Estimates from a network trained on simulations for possibly hypothetical materials (not calculations):

ML-r2SCAN+rVV10 with HSE06 band edges run on Fm-3m TiN(100) on P6322 SrTa4O11(11-20) (remark: this method failed a lab check) finished: n-SBH = 0.79 eV
ML-r2SCAN run on Sc solute in Co at 700 K finished: free energy of grain boundary segregation = -0.78 eV
ML-r2SCAN+rVV10 with HSE06 band edges run on 1L-WSSe (S side down) on a Td-WTe2 electrode (remark: this method failed a lab check) finished: n-SBH = 0.59 eV
ML-PBEsol + spin-orbit coupling run on hexagonal Nb2IrGa2 (P6_3/mmc) finished: resistivity ρ at 300 K = 54 μΩ-cm
ML-HSE06 run on cubic Rb2InPO4 (P2_13) finished: estimated band-gap energy = 4.16 eV
ML-r2SCAN+rVV10 run on 1L-SnS2 on a Zn (0001) electrode finished: rigid work of separation = 0.52 J m⁻²
ML-r2SCAN run on (11-2)-oriented triclinic Ba2Mn4V10Co6Pb3O40 surface (P-1) finished: valence band maximum below the vacuum level = 5.23 eV
ML-r2SCAN+rVV10 run on triclinic C14H10Br2PdN4 (P-1) finished: electron effective mass = 6.4 m_0